| Crystal | Theory | Remark | Electron barrier [eV] |
|---|---|---|---|
| Al(111)/single-layer SnS₂ junction | ML-r2SCAN+rVV10 with HSE06 band edges | this method failed a lab check | 0.88 |
| ZrSiSe/single-layer BiOCl junction | ML-r2SCAN+rVV10 with HSE06 band edges | this method failed a lab check | 0.22 |
| Pd(100)/single-layer ZrS₃ junction | ML-r2SCAN+rVV10 with HSE06 band edges | this method failed a lab check | 0.46 |
| monolayer PdSe2 on In(001) | ML-r2SCAN+rVV10 with HSE06 band edges | this method failed a lab check | 0.65 |
| monolayer WSi2N4 on TiC(100) | ML-r2SCAN+rVV10 with HSE06 band edges | this method failed a lab check | 1.39 |
| PtTe/single-layer SnSe junction | ML-r2SCAN+rVV10 with HSE06 band edges | this method failed a lab check | 1.23 |
| Mo(110)/single-layer HfS₂ junction | ML-r2SCAN+rVV10 with HSE06 band edges | this method failed a lab check | 0.41 |
| In(001)/single-layer phosphorene junction | ML-r2SCAN+rVV10 with HSE06 band edges | this method failed a lab check | 0.35 |